According to ML-r²SCAN+rVV10, Ca$_5$Po$_3$(113) in P4$_2$/mnm has a γ$_{surf}$ of 0.5 J m-2. According to ML-DFT (r2SCAN), Ga$_2$BPt(041) in Cmcm has a γ$_{surf}$ of 0.8 J m-2. According to ML-DFT (r2SCAN), Lu$_2$BaSe$_4$(100) in Fd$\bar{3}$m has a γ$_{surf}$ of 0.5 J m-2. At the ML-DFT (r2SCAN) level, Ba$_4$Ce$_3$SnSe$_{12}$(10$\bar{1}$1) in R$\bar{3}$c shows a γ$_{surf}$ of 0.5 J m-2. According to ML-DFT (r2SCAN), TcCr$_3$O$_6$(001) in P2$_1$ has a γ$_{surf}$ of 1.6 J m-2. At the ML-DFT (r2SCAN) level, Na$_7$V(331) in Fm$\bar{3}$m shows a γ$_{surf}$ of 0.3 J m-2. At the ML-r²SCAN+rVV10 level, C$_8$H$_{10}$N$_8$O$_2$(010) in P2$_1$/c shows a γ$_{surf}$ of 0.2 J m-2. According to ML-r²SCAN+D4, Ce$_2$H$_2$TeSe(11$\bar{2}$0) in P$\bar{3}$m1 has a γ$_{surf}$ of 0.8 J m-2.